Throughout this document, values are a machine-learned model's estimates of what the named functional would produce, not calculations or measurements. Some random noise has been added.

The value we adopt for the ML-estimated hybrid DFT (HSE06) binding energy (positive if they attract) (between neutral defects) of the vacancy-cobalt pair (V_Zn–Coᵢ) in cubic ZnS is about 5.7 eV.
The ML-estimated hybrid DFT (HSE06) result for the pairing energy (neutral pair from neutral constituents, energy released on pairing) of the (Li_B–Cu_i) defect complex in BN (F-43m) is about 7.69 eV.
Property: neutral complex binding energy; system: a defect pair in monolayer WS₂ with one Co atom in place of a host W atom next to Ni at a site normally held by W; ML-estimated hybrid DFT (HSE06) value: 0.9 eV.
As for the first-neighbour pair formed by a single Al adatom and a single Zn adatom in monolayer MoSe₂, the neutral-pair binding energy with ML-estimated hybrid DFT (HSE06) comes out at 1.7 eV.
The table lists the ML-estimated hybrid DFT (HSE06) binding energy E_b (positive if bound) for neutral pair from neutral constituents for a Fe interstitial defect neighboring Ga-site P in beta-gallium sesquioxide as about 0.4 eV.
The ML-estimated hybrid DFT (HSE06) value of the binding energy of the complex (positive if bound) for neutral pair from neutral constituents for a vacancy of O next to Br on O's site in α-Al2O3 (R-3c) is about 0.28 eV.
Applied to Mg on Hf's site next to Se on O's site in HfSiO4 (I41/amd), ML-estimated hybrid DFT (HSE06) gives the binding energy (positive if they attract) (between neutral defects) as 2.1 eV.
If you need the binding energy for neutral pair from neutral constituents (positive = bound) for the complex formed by the Sc interstitial and Ag on the Al site in alpha-aluminium oxide, ML-estimated hybrid DFT (HSE06) gives about 8.8 eV.
We report the ML-estimated hybrid DFT (HSE06) complex binding energy (isolated defects minus complex) for neutral pair from neutral constituents for a Ni-for-Ti substitution adjacent to the Ru interstitial (Ni(Ti)–Ru(i)) in antiferrodistortive SrTiO3 as about 4.26 eV.
In the case of a complex of a vacancy on the O sublattice and a Cr atom occupying a Zn lattice site (V_O–Cr_Zn) in wurtzite OZn (P6_3mc), the E_bind (neutral defects, positive = bound) from ML-estimated hybrid DFT (HSE06) is -0.5 eV.
The binding energy Eb (positive if bound) for neutral defects obtained with ML-estimated hybrid DFT (HSE06) for a Fe–Na defect pair (Fe_{i}–Na_{i}) in zinc selenide (ZnSe) is 0.99 eV.
The binding energy of the complex (positive if bound) for neutral pair from neutral constituents for the Be_Mo-Mn_i associate in 2H-molybdenum disulphide (P63/mmc), according to ML-estimated hybrid DFT (HSE06), is 3.1 eV.
Result for a complex of a P-on-Se substitution and an interstitial S atom (P(Se)–S(i)) in 2H-tungsten(IV) selenide (P63/mmc, no. 194), ML-estimated hybrid DFT (HSE06) level, binding energy (neutral defects, energy released on pairing): 1.5 eV.
